Estimated by a model fitted to DFT

ML-estimated r²SCAN+rVV10 predicts that a fcc Co(100)/Co2Si(100) stack has a work of separation of 4.46 J m-2.

ML-estimated r²SCAN+rVV10 gives a Pt(111)/TlInS2(0001) stack (remark: this method failed a lab check: work of separation) a work of separation of 1.17 J m-2.

ML-estimated r²SCAN+rVV10 predicts that a Na(100)/MoSe2(0001) stack (remark: this method failed a lab check: work of separation) has a work of separation of 0.7 J m-2.

ML-estimated r²SCAN+rVV10 gives Pd(111) bonded to Sc-terminated aluminium diboride-structured ScB2(0001) (remark: this method has passed no lab check, and failed one on pairs that react) a work of separation of 5 J m-2.

ML-estimated r²SCAN+rVV10 predicts that Mo(110) on MgCO3(10−14) (calcite structure) (remark: this method failed a lab check: a work of adhesion's change between two substrates) has a work of separation of 0.75 J m-2.

ML-estimated r²SCAN+rVV10 predicts that a TbHg(100)/SrMoO4(001) stack (remark: this method failed a lab check: work of separation) has a work of separation of 1.77 J m-2.

ML-estimated r²SCAN+rVV10 gives Re(0001) bonded to Ca-terminated orthorhombic perovskite-structured CaZrO3(010) (remark: this method failed a lab check: a work of adhesion's change between two substrates) a work of separation of 1.13 J m-2.

ML-estimated r²SCAN+rVV10 predicts that Im-3m Mo(110) on R-3m NaHoS2(10-14) (remark: this method failed a lab check: work of separation) has a work of separation of 1.64 J m-2.

ML-estimated r²SCAN+rVV10 gives a GaS(0001)/MoSe2(0001) stack a work of separation of 0.26 J m-2.

ML-estimated r²SCAN+rVV10 gives a Ti5Te4(100)/BaNb2O6(010) stack (remark: this method failed a lab check: work of separation) a work of separation of 0.59 J m-2.

ML-estimated r²SCAN+rVV10 gives a bcc W(110)/cubic GaN(110) stack (remark: this method failed a lab check: work of separation) a work of separation of 3.39 J m-2.

ML-estimated r²SCAN+rVV10 gives Cmcm HfSi2(010) on F-43m SiC(110) (remark: this method failed a lab check: work of separation) a work of separation of 2.86 J m-2.

ML-estimated r²SCAN+rVV10 predicts that R-3m Bi2Se3(0001) on P-421m AgYTe2(001) has a work of separation of 0.28 J m-2.

ML-estimated r²SCAN+rVV10 gives Au(001) bonded to spinel-structured MgAl2O4(001) (remark: this method failed a lab check: a work of adhesion's change between two substrates) a work of separation of 0.73 J m-2.

ML-estimated r²SCAN+rVV10 predicts that a TiB2(0001)/GdAlO3(001) stack (remark: this method failed a lab check: work of separation) has a work of separation of 2.65 J m-2.

ML-estimated r²SCAN+rVV10 predicts that CuAu(101) on Sn-ended Zr2SnC(0001) (211 MAX structure) (remark: this method has passed no lab check, and failed one on pairs that react) has a work of separation of 2.25 J m-2.